Estimates from a network trained on simulations for materials that may not exist (not simulated directly).

Task: estimate the ML model of a learned potential result for amorphous Si8As30Te10S52.
Answer: density 3.06 g/cm³